| Crystal | Space group | Method | Refractive index n (λ = 589 nm) |
|---|---|---|---|
| tetragonal Cu3 O4 Zn1 | P-4m2 | ML-r²SCAN shifted to the HSE06 gap | 2.5 |
| tetragonal Cu2 Na1 P1 Se4 | I-42m | ML-r²SCAN shifted to the HSE06 gap | 3.1 |
| triclinic C18 F18 O6 Ta2 | P-1 | ML-r²SCAN+rVV10 shifted to the HSE06 gap | 1.9 |
| BaAg2SiTe2S2 | P-3m1 | ML-r²SCAN+rVV10 shifted to the HSE06 gap | 2.8 |
| hexagonal Br16 Ce4 H8 Sc3 Y1 | P-6m2 | ML-r²SCAN+rVV10 shifted to the HSE06 gap | 2.0 |
| Ce7Ni2O16 | Cmmm | ML-r²SCAN+U shifted to the HSE06 gap | 2.5 |
| Sr2(CN2)F2 | Cmce | ML-r²SCAN+rVV10 shifted to the HSE06 gap | 1.7 |
| Cs2HfTe3O12 | R-3m | ML-r²SCAN shifted to the HSE06 gap | 1.9 |
| orthorhombic Ga1 In1 Na2 Se2 Te2 | Cmc2_1 | ML-r²SCAN+rVV10 shifted to the HSE06 gap | 2.8 |
| triclinic Ca3 Mo2 O14 Sn4 | P-1 | ML-r²SCAN+U shifted to the HSE06 gap | 2.1 |
| triclinic C6H7Br2Se | P-1 | ML-r²SCAN+rVV10 shifted to the HSE06 gap | 2.1 |
| orthorhombic Cs3 F7 Mn1 | Pca2_1 | ML-r²SCAN+U shifted to the HSE06 gap | 1.6 |
| triclinic As1 Au2 Rb2 S1 | P-1 | ML-r²SCAN+rVV10 shifted to the HSE06 gap | 2.9 |
| orthorhombic K1 Nb2 O6 Rb1 | Aem2 | ML-r²SCAN shifted to the HSE06 gap | 2.2 |
| Na2ZrF6 | P21/c | ML-r²SCAN shifted to the HSE06 gap | 1.5 |
| rhombohedral Ce3 Cs4 S8 Sc1 | R-3m | ML-r²SCAN+rVV10 shifted to the HSE06 gap | 2.1 |